Machine-learning estimates, not calculations

## Pm-3m Ni3Si(110) deposited on P4/nmm AgLaOS(102)
estimated r2SCAN+rVV10 results
remark: this method failed a lab check: work of separation
W_sep: 2 J/m2

## I4/mmm Ca4As2O(001) on P4/mmm TlAlF4(001)
estimated r2SCAN+rVV10 results
W_sep: 0.54 J/m2

## Fd-3m NdMg2(110) deposited on P-3m1 TiS2(0001)
estimated r2SCAN+rVV10 results
remark: this method failed a lab check: work of separation
W_sep: 2.13 J/m2

## P6_3/mmc CaIn2P2(0001) deposited on Pmn2_1 Ag3PS4(100)
estimated r2SCAN+rVV10 results
W_sep: 1.26 J/m2

## Fd-3m Ge(111) deposited on R-3c AlF3(01-12)
estimated r2SCAN+rVV10 results
W_sep: 0.58 J/m2

## F-43m LuNiSb(100) deposited on P-3m1 MgCl2(0001)
estimated r2SCAN+rVV10 results
W_sep: 0.4 J/m2

## Im-3m V(111) deposited on P4/nmm LiOH(001)
estimated r2SCAN+rVV10 results
remark: this method failed a lab check: work of separation
W_sep: 1.15 J/m2

## Im-3m Nb(100) deposited on P-4m2 InGaAs2(112) [zincblende (110)]
estimated r2SCAN+rVV10 results
remark: this method failed a lab check: work of separation
W_sep: 3.13 J/m2